the β-Al0.5In0.25Ga1.25O3/β-AlGa0.5In0.5O3 heterojunction, coherently strained to (−201)-oriented β-AlGaO3 was studied in an ML model of a dielectric-dependent hybrid with spin–orbit coupling (remark: this method failed a lab check), where its band offset CBM(β-AlIn0.5Ga0.5O3) − CBM(β-Al0.5In0.25Ga1.25O3) equals -0.03 eV.
the LaY0.75Al0.25O3/KSb0.5Ta0.5O3 heterojunction, coherently strained to (001)-oriented YInO3 was studied in an ML model of a dielectric-dependent hybrid with spin–orbit coupling (remark: this method failed a lab check), where its band offset CBM(KTa0.5Sb0.5O3) − CBM(LaAl0.25Y0.75O3) equals -2.17 eV.
the LaSc0.75Ga0.25O3/lead metastannate heterojunction, coherently strained to (001)-oriented K0.5Ag0.5TaO3 was studied in an ML model of a dielectric-dependent hybrid with spin–orbit coupling (remark: this method failed a lab check), where its band offset CBM(PbSnO3) − CBM(LaGa0.25Sc0.75O3) equals -2.77 eV.
Within an ML model of a dielectric-dependent hybrid with spin–orbit coupling, the β-In0.5Al0.5GaO3/β-Al0.5In0.25Ga1.25O3 heterojunction, coherently strained to (001)-oriented β-Ga2O3 (remark: this method failed a lab check) is found to have a band offset CBM(β-Al0.5In0.25Ga1.25O3) − CBM(β-Al0.5In0.5GaO3) of 0.23 eV.
the potassium niobate/calcium zirconate heterojunction, coherently strained to (001)-oriented BiScO3 was studied in an ML model of a dielectric-dependent hybrid with spin–orbit coupling (remark: this method failed a lab check), where its band offset CBM(CaZrO3) − CBM(KNbO3) equals 2.70 eV.
Within an ML model of a dielectric-dependent hybrid with spin–orbit coupling, the potassium niobate/Pb0.5Sr0.5ZrO3 heterojunction, coherently strained to (001)-oriented Sr0.5Pb0.5ZrO3 (remark: this method failed a lab check) is found to have a band offset CBM(Sr0.5Pb0.5ZrO3) − CBM(KNbO3) of 2.14 eV.
Within an ML model of a dielectric-dependent hybrid with spin–orbit coupling, Ba0.5Pb0.5SnO3/LaLuO3 on Ba0.5Pb0.5SnO3(001) (remark: this method failed a lab check) is found to have a band offset CBM(LaLuO3) − CBM(Ba0.5Pb0.5SnO3) of 3.94 eV.
Within an ML model of a dielectric-dependent hybrid with spin–orbit coupling, the strontium stannate/silver tantalate heterojunction, coherently strained to (001)-oriented Ba0.5Ca0.5Hf0.75Ge0.25O3 (remark: this method failed a lab check) is found to have a band offset CBM(AgTaO3) − CBM(SrSnO3) of 0.02 eV.
Within an ML model of a dielectric-dependent hybrid with spin–orbit coupling, NaNbO3/KTaO3 on AgTa0.25Sb0.75O3(001) (remark: this method failed a lab check) is found to have a band offset CBM(KTaO3) − CBM(NaNbO3) of 0.27 eV.
the β-Al0.25In0.5Ga1.25O3/β-Ga2O3 heterojunction, coherently strained to (010)-oriented β-In0.5Ga1.5O3 was studied in an ML model of a dielectric-dependent hybrid with spin–orbit coupling (remark: this method failed a lab check), where its band offset CBM(β-Ga2O3) − CBM(β-Al0.25In0.5Ga1.25O3) equals 0.12 eV.
the β-Al0.25In0.5Ga1.25O3/β-In0.5Al0.5GaO3 heterojunction, coherently strained to (010)-oriented β-Al0.25In0.25Ga1.5O3 was studied in an ML model of a dielectric-dependent hybrid with spin–orbit coupling (remark: this method failed a lab check), where its band offset CBM(β-Al0.5In0.5GaO3) − CBM(β-Al0.25In0.5Ga1.25O3) equals 0.19 eV.
Within an ML model of a dielectric-dependent hybrid with spin–orbit coupling, β-In0.25Ga1.75O3/β-AlIn0.5Ga0.5O3 on β-Al0.5Ga1.5O3(010) (remark: this method failed a lab check) is found to have a band offset CBM(β-AlIn0.5Ga0.5O3) − CBM(β-In0.25Ga1.75O3) of 0.24 eV.
the potassium niobate/yttrium indium oxide heterojunction, coherently strained to (001)-oriented KNbO3 was studied in an ML model of a dielectric-dependent hybrid with spin–orbit coupling (remark: this method failed a lab check), where its band offset CBM(YInO3) − CBM(KNbO3) equals 1.95 eV.
Within an ML model of a dielectric-dependent hybrid with spin–orbit coupling, the La0.5Y0.5Al0.5In0.5O3/KSb0.25Ta0.75O3 heterojunction, coherently strained to (001)-oriented BaSnO3 (remark: this method failed a lab check) is found to have a band offset CBM(KTa0.75Sb0.25O3) − CBM(La0.5Y0.5Al0.5In0.5O3) of -2.00 eV.
the β-Ga1.75Al0.25O3/β-Al1.25In0.25Ga0.5O3 heterojunction, coherently strained to (010)-oriented β-Al0.75Ga1.25O3 was studied in an ML model of a dielectric-dependent hybrid with spin–orbit coupling (remark: this method failed a lab check), where its band offset CBM(β-Al1.25In0.25Ga0.5O3) − CBM(β-Al0.25Ga1.75O3) equals 0.48 eV.
Within an ML model of a dielectric-dependent hybrid with spin–orbit coupling, the β-Ga2O3/β-Ga1.75Al0.25O3 heterojunction, coherently strained to (010)-oriented β-In0.25Ga1.75O3 (remark: this method failed a lab check) is found to have a band offset CBM(β-Al0.25Ga1.75O3) − CBM(β-Ga2O3) of 0.22 eV.